Machine-learning estimates, not calculations

We ran estimated HSE06 on Be on Hf's site next to C on O's site in monoclinic HfO2 (remark: shallow levels aren't counted) and found that its 0/-4 charge-state transition energy above the VBM is 4 eV.